Neither calculated nor measured, every value below is a machine-learned model's estimate of what the named method would find. Some random noise has been added.

Entry for one Sn atom in place of a host Si atom where ZrPt3 (relaxed from COD 1522858) meets Si(111) (remark: an idealized interface): estimated DFT-r2SCAN minimum segregation energy (interface minus semiconductor interior, at the most favourable site) = -0.2 eV.
Within estimated DFT-r2SCAN, the segregation energy (final minus initial energy as the dopant leaves the semiconductor interior for the best interface site) for an extra Nb atom between lattice sites where Fe3Si meets Si(111) (remark: an idealized interface) comes to -3.69 eV.
Question: For the Pd_{Si}–W_{i} pair in zinc-blende Si0.5Ge0.5 (F-43m, atomically ordered alloy), what is the binding energy of the complex (> 0 is attractive) for neutral pair from neutral constituents in estimated DFT-HSE06? Answer: 1.8 eV.
Density functional theory with estimated DFT-r2SCAN puts the segregation energy (dopant energy at the best interface site minus that inside the semiconductor) for Mg on the Si sublattice sitting between the BaGe6 film and the Si(100) surface (remark: an idealized interface) at -2.82 eV.
For Na(110) on ZrO2(111) (baddeleyite structure) with a sheet density of 1.0e15 Al atoms per cm² where the two meet (remark: not checked against measurements), we find the estimated DFT-r2SCAN work of separation (relaxed, with the impurity staying on whichever surface gives the lower energy) to be 0.92 J/m^2.
Result for the (Vac$_{\mathrm{Ge}}$–Be$_{\mathrm{Ge}}$) defect complex in zinc-blende Si$_{0.5}$Ge$_{0.5}$ (atomically ordered alloy), estimated DFT-HSE06 level, binding energy (neutral defects, energy cost of separating the pair): 0.1 eV.
Based on estimated DFT-HSE06, the pairing energy (energy cost of separating the pair) for neutral pair from neutral constituents for a vacant Te site neighboring the Li interstitial (Va_Te–Li_i) in zinc-blende ZnTe is estimated at 0.50 eV.
In estimated r2SCAN+rVV10, the relaxed work of separation (impurity left on the energetically preferred surface) associated with In(101)/ScB2(10-11) (aluminium diboride structure) with H at 0.89 monolayer coverage between film and substrate (remark: this method has passed no lab check, and failed one on pairs that react) is 0.2 J/m^2.
Based on estimated DFT-HSE06, the binding energy Eb (positive = bound) for neutral defects for a defect pair of a substitutional hydrogen atom and a substitutional iron atom in silicon-I is estimated at about 1.9 eV.
Question: For interstitial Li at the interface of amorphous La0.6Sc0.4O1.5 on SiGe(100) (remark: an idealized interface; a learned potential made the glass), what is the segregation energy (minimum dopant energy over interface sites minus its energy within the semiconductor) in estimated DFT-r2SCAN? Answer: -0.9 eV.
If estimated DFT-HSE06 is used for a pair made of B at an interstitial site and a Se-for-O substitution (Bᵢ–Se_O) in alpha-quartz silicon(IV) oxide, the resulting pairing energy (energy cost of separating the pair) for neutral defects is 0.5 eV.
In this work, the binding energy of the complex (positive means attraction) for neutral defects for F on Si's site next to Sr on Si's site in zinc-blende SiGe (F-43m, an ordered alloy) at the estimated DFT-HSE06 level is 2.36 eV.
With exchange and correlation described by estimated DFT-HSE06, the stepwise interstitial binding energy for an extra Al atom between lattice sites trapped by a monovacancy with one Mg substituted in its first shell in Ge (remark: all defects neutral) is 3.08 eV.
In this work, the association energy for neutral pair from neutral constituents (energy released on pairing) for Cu on Ge's site next to interstitial F in diamond-cubic Ge (Fd-3m) at the estimated DFT-HSE06 level is 0.9 eV.
With estimated DFT-HSE06, the Eb (neutral defects, > 0 is attractive) for the boron-zirconium pair (B_i–Zr_Ge) in diamond-cubic Ge is about 1.8 eV.
For the relaxed work of separation of Al(111) on TiSi2(010) (C49 structure) with an amount of Al equivalent to 0.56 ML between them (remark: this method has passed no lab check, and failed one on pairs that react), estimated r2SCAN+rVV10 yields 2.1 J/m^2.
For Bi occupying one W site next to As occupying one S site in ML WS2, estimated DFT-HSE06 gives the pair stabilization energy (energy saved by combining two neutral defects into a neutral complex) as about 0.8 eV.
